Surrogate-model predictions

α-quartz SiO2 [P3221], Cd on Si's site next to interstitial F by ML-predicted HSE06 -> binding energy (positive if they attract) (Cd_Si(0) + F_i(0) → Cd_Si–F_i(0)) 1.42 eV
diamond cubic Si [Fd-3m], C on Si's site next to Ru on Si's site by estimated HSE06 -> binding energy (positive if they attract) (C_Si(0) + Ru_Si(+1) → C_Si–Ru_Si(+1)) 0.38 eV
zircon-type hafnium silicate, Al_{Hf}–V_{Si} by ML-estimated HSE06 -> binding energy (positive if they attract) (Al_Hf(-1) + v_Si(-4) → Al_Hf–v_Si(-5)) -1.02 eV
monoclinic ZrO2 [P21/c], P on Zr's site next to W on Zr's site by ML-estimated HSE06 -> binding energy (positive if they attract) (Fermi level at the host's own trapped hole's level) 0.2 eV
zinc-blende GaAs [F-43m], As on Ga's site next to Lu on Ga's site by estimated HSE06 -> binding energy (positive if they attract) (Fermi level at mid-gap) 0.09 eV
β-gallium oxide, C_{O}–Clᵢ by ML-predicted HSE06 -> binding energy (positive if they attract) (C_O(0) + Cl_i(+1) → C_O–Cl_i(+1)) 1.37 eV
germanium-I, Hf_{Ge}–Zn_{Ge} by estimated HSE06 -> binding energy (positive if they attract) (Fermi level at mid-gap) 0.05 eV
monoclinic hafnium oxide, Be_{Hf}–Fᵢ by estimated HSE06 -> binding energy (positive if they attract) (Fermi level at the conduction band's bottom) 0.06 eV
beta-silicon nitride, Be_{Si}–Si_{N} by ML-HSE06 -> binding energy (positive if they attract) (Fermi level at the conduction band's bottom) -0.83 eV
InGaZnO4 [P2/m], Al on Ga's site next to La on Ga's site, an ordered alloy by ML-HSE06 -> binding energy (positive if they attract) (between neutral defects) 0.08 eV
zinc-blende AlAs [F-43m], B on Al's site next to Sn on Al's site by ML-HSE06 -> binding energy (positive if they attract) (Fermi level at the conduction band's bottom) 0.07 eV
cubic gallium antimonide, Zr_{Ga}–V_{Ga} by ML-predicted HSE06 -> binding energy (positive if they attract) (Zr_Ga(+1) + v_Ga(-2) → Zr_Ga–v_Ga(-1)) 0.62 eV